Within ML-r2SCAN with HSE06 band edges, Al on the Sn site in Cu2CdSnSe2S2 (space group C2) (remark: further charges may be stable) is found to have an acceptor level (0/-1) above Ev of 0.0 eV.
NaLi3Al3FeMo8O32 (space group Cm) was studied in ML-r2SCAN+U, where its hole effective mass mp* equals 18 m_e.
Within ML-HSE, an As-on-Al antisite in ordered In0.125Al0.875As (space group F-43m) (remark: further charges may be stable) is found to have a donor level (+1/0) above Ev of 1.0 eV.
Within ML-r2SCAN+D3, a-Ga14Te50Sb36 (remark: a learned potential made the glass) is found to have a formation energy of -0.1 eV/atom.
Within ML-r²SCAN, Pt2AuPb4 (space group R3) is found to have a formation energy per atom of -0.2 eV/atom.
Within ML-r²SCAN, ScP2Ru3Rh6 (space group P-1) is found to have a plasma energy ħω_p of 2.9 eV.
amorphous 77.8SiO2-8.1Ga2O3-10.8WO3-3.2GeO2 (mol%) was studied in ML-r2SCAN+rVV10 (remark: a learned potential made the glass), where its mass density equals 3.0 g/cc.
Within ML-r2SCAN+rVV10, Ba2OTe (space group P4/nmm) (remark: without LO-TO splitting) is found to have a highest-frequency Γ mode without LO–TO splitting of 375 cm-1.
Within ML-HSE06 + SOC, Cd0.1875Zn0.8125O/Al0.875Ga0.125N on Al0.0625Ga0.9375N(0001) (remark: this method failed a lab check) is found to have a conduction band offset (second layer relative to the first layer) of 1.7 eV.
Within ML-HSE06 + SOC, Zn0.75Mg0.25S0.4375Se0.5625/Al0.75Ga0.25As0.4375Sb0.5625 on InP(001) (remark: this method failed a lab check) is found to have a valence band offset (first layer relative to the second layer) of -1.4 eV.
Mg on the Cu site in CuGaSeS (space group I212121) was studied in ML-HSE (remark: further charges may be stable), where its donor level (+1/0) above Ev equals 1.7 eV.
Within ML-r²SCAN, a-Ti0.69Si0.31O1.687N0.209 (remark: a learned potential made the glass) is found to have a predicted band gap Eg including band-tail states of 2.3 eV.
The (010) surface of Mo5Be2B4 (space group Cmmm) was studied in ML-r²SCAN, where its E_ads(N) from r2SCAN equals -1.7 eV.
monolayer ZrSe2 on MoSi2(110) was studied in ML-r2SCAN+rVV10, where its work of adhesion W_adh for rigid separation equals 0.9 J m-2.
Within ML-r²SCAN, the (112) surface of CuPdPt2O6 (space group Cmmm) is found to have a surface energy per unit area of 1.4 J m-2.
TaCr2 deposited on gallium nitride (10-10) was studied in ML-r2SCAN with HSE06 band edges (remark: this method failed a lab check), where its n-type barrier height equals 0.7 eV.